Learned estimates of DFT results for real and hypothetical materials (not simulated directly):

Calculations on wolframite-structured ZnWO4 (010) covered by In (101) with ML-r2SCAN+rVV10 (remark: this method failed a lab check) yield an ideal work of separation of 0.48 J/m^2.